Approximate values: calculated results with some random noise added.

What does approximate r2SCAN+rVV10 give for the unrelaxed work of separation of monolayer PbI2 on Pd(110) (remark: the sheet didn't stay whole)? 1.6 J/m².
Density functional theory with approximate r2SCAN+rVV10 puts the unrelaxed work of separation for ML α-In₂Se₃ (octahedral indium down) supported on Td-MoTe₂ at 0.12 J/m².
With approximate r2SCAN+rVV10, the unrelaxed work of separation for ML zirconium disulfide supported on tantalum nitride (100) is 1.82 J/m².
This section concerns monolayer PdSe2 on Zn(0001), whose unrelaxed work of separation in approximate r2SCAN+rVV10 is about 0.69 J/m².
Q: What is the approximate r2SCAN unrelaxed work of separation for crystalline TaTc/amorphous zirconia, interfacial oxygen 2 nm⁻² (remark: a learned potential made the glass)? A: 2.93 J/m².
For monolayer SnSe on Ru(11-20) (remark: the sheet didn't stay whole), the approximate r2SCAN+rVV10 unrelaxed work of separation is about 4.3 J/m².
